Estimates for ideal, clean interfaces

cubic ErSb(100) on top of cubic LaNi₂(110) / ML-r2SCAN+rVV10 / ideal work of separation (W_sep): 1.91 J/m2
Pm-3m LaPb3(110) on Fm-3m KH(110) / ML-r2SCAN+rVV10 (remark: this method failed a lab check: work of separation) / ideal work of separation (W_sep): 0.6 J/m2